{"compound": "HfGeO4", "space_group": "Fmm2, No. 42", "method": "ML-r2SCAN meta-GGA", "remark": "without LO-TO splitting", "ω_max(Γ) [cm⁻¹]": 840}
{"compound": "BaMnC2O6", "space_group": "R-3c, No. 167", "method": "ML-r2SCAN+U", "remark": "without LO-TO splitting", "ω_max(Γ) [cm⁻¹]": 1420}
{"compound": "PdAg2BaSeS3", "space_group": "P1, No. 1", "method": "ML-r2SCAN meta-GGA", "remark": "without LO-TO splitting", "ω_max(Γ) [cm⁻¹]": 356}
{"compound": "Cd2FeI6", "space_group": "C2/m", "method": "ML-r2SCAN+U+rVV10", "remark": "without LO-TO splitting", "ω_max(Γ) [cm⁻¹]": 174}
{"compound": "FeNaS2", "space_group": "C2/m, No. 12", "method": "ML-r2SCAN+rVV10", "remark": "without LO-TO splitting", "ω_max(Γ) [cm⁻¹]": 391}
{"compound": "ThHSI", "space_group": "R3m, No. 160", "method": "ML-r2SCAN+rVV10", "remark": "without LO-TO splitting", "ω_max(Γ) [cm⁻¹]": 1030}
{"compound": "CoBe15S16", "space_group": "I-43m, No. 217", "method": "ML-r2SCAN meta-GGA", "remark": "without LO-TO splitting", "ω_max(Γ) [cm⁻¹]": 630}
{"compound": "YAgThTe4", "space_group": "P31m", "method": "ML-r2SCAN meta-GGA", "remark": "without LO-TO splitting", "ω_max(Γ) [cm⁻¹]": 173}
{"compound": "CuLuSeS", "space_group": "P3m1, No. 156", "method": "ML-r2SCAN meta-GGA", "remark": "without LO-TO splitting", "ω_max(Γ) [cm⁻¹]": 306}
{"compound": "In3Li2SbO8", "space_group": "P4332, No. 212", "method": "ML-r2SCAN meta-GGA", "remark": "without LO-TO splitting", "ω_max(Γ) [cm⁻¹]": 672}
{"compound": "KMgCO3F", "space_group": "P-6c2, No. 188", "method": "ML-r2SCAN meta-GGA", "remark": "without LO-TO splitting", "ω_max(Γ) [cm⁻¹]": 1485}
{"compound": "RhNaRb2Cl6", "space_group": "P-3m1, No. 164", "method": "ML-r2SCAN+rVV10", "remark": "without LO-TO splitting", "ω_max(Γ) [cm⁻¹]": 333}
{"compound": "Ge2WCl8", "space_group": "P-1, No. 2", "method": "ML-r2SCAN+U+rVV10", "remark": "without LO-TO splitting", "ω_max(Γ) [cm⁻¹]": 358}
{"compound": "MgBaF4", "space_group": "Cc, No. 9", "method": "ML-PBEsol+U", "remark": "without LO-TO splitting", "ω_max(Γ) [cm⁻¹]": 520}
{"compound": "In2ZnSeTe3", "space_group": "P1, No. 1", "method": "ML-r2SCAN+rVV10", "remark": "without LO-TO splitting", "ω_max(Γ) [cm⁻¹]": 205}
{"compound": "MoScBa2O6", "space_group": "I4/mmm, No. 139", "method": "ML-r2SCAN meta-GGA", "remark": "without LO-TO splitting", "ω_max(Γ) [cm⁻¹]": 786}
{"compound": "ZnCeP2", "space_group": "I-42d", "method": "ML-r2SCAN meta-GGA", "remark": "without LO-TO splitting", "ω_max(Γ) [cm⁻¹]": 323}
{"compound": "Li2CuVS4", "space_group": "I-42m", "method": "ML-r2SCAN meta-GGA", "remark": "without LO-TO splitting", "ω_max(Γ) [cm⁻¹]": 475}
{"compound": "InCa2SbO6", "space_group": "P21/c, No. 14", "method": "ML-r2SCAN meta-GGA", "remark": "without LO-TO splitting", "ω_max(Γ) [cm⁻¹]": 727}
{"compound": "Nb2RaO6", "space_group": "Pbam, No. 55", "method": "ML-r2SCAN meta-GGA", "remark": "without LO-TO splitting", "ω_max(Γ) [cm⁻¹]": 862}
{"compound": "Sn2Hf3I10Br3F2", "space_group": "R3m, No. 160", "method": "ML-r2SCAN+rVV10", "remark": "without LO-TO splitting", "ω_max(Γ) [cm⁻¹]": 356}
{"compound": "Sr3Sb2Te2S4", "space_group": "R-3m", "method": "ML-r2SCAN+rVV10", "remark": "without LO-TO splitting", "ω_max(Γ) [cm⁻¹]": 276}
{"compound": "ScCa3", "space_group": "Pm-3m, No. 221", "method": "ML-r2SCAN meta-GGA", "remark": "without LO-TO splitting", "ω_max(Γ) [cm⁻¹]": 200}
{"compound": "Tl3InAs4", "space_group": "P-43m, No. 215", "method": "ML-r2SCAN meta-GGA", "remark": "without LO-TO splitting", "ω_max(Γ) [cm⁻¹]": 196}
{"compound": "Ta2YLa2LiO8F4", "space_group": "C2/c, No. 15", "method": "ML-r2SCAN meta-GGA", "remark": "without LO-TO splitting", "ω_max(Γ) [cm⁻¹]": 830}
{"compound": "K4SbAu9Se2S7", "space_group": "P-1", "method": "ML-r2SCAN+rVV10", "remark": "without LO-TO splitting", "ω_max(Γ) [cm⁻¹]": 363}
{"compound": "Na2O", "space_group": "Pnma, No. 62", "method": "ML-r2SCAN meta-GGA", "remark": "without LO-TO splitting", "ω_max(Γ) [cm⁻¹]": 405}
{"compound": "Sn2IrB2C", "space_group": "I4/mmm, No. 139", "method": "ML-r2SCAN meta-GGA", "remark": "without LO-TO splitting", "ω_max(Γ) [cm⁻¹]": 1365}
{"compound": "AgBaCs2BrCl4", "space_group": "P-1, No. 2", "method": "ML-r2SCAN+rVV10", "remark": "without LO-TO splitting", "ω_max(Γ) [cm⁻¹]": 207}
{"compound": "CoAl2O4", "space_group": "Fd-3m", "method": "ML-r2SCAN meta-GGA", "remark": "without LO-TO splitting", "ω_max(Γ) [cm⁻¹]": 770}
{"compound": "CaMnB2O5", "space_group": "P21/c", "method": "ML-r2SCAN+U", "remark": "without LO-TO splitting", "ω_max(Γ) [cm⁻¹]": 1406}
{"compound": "WNiZnLa2O8", "space_group": "C2/m, No. 12", "method": "ML-r2SCAN+U+rVV10", "remark": "without LO-TO splitting", "ω_max(Γ) [cm⁻¹]": 817}